Values estimated by a neural network for materials that may not exist (not calculations)

Q: What does ML-DFT-HSE06 give for amorphous Ge11As4Se54Si31 (remark: a learned potential made the glass)?
A: The estimated gap without tail states is 2.51 eV.

Task: estimate the ML-DFT-r2SCAN result for a-Si0.77Sc0.23O1.59N0.197 (remark: a learned potential made the glass).
Answer: formation energy -2.83 eV/atom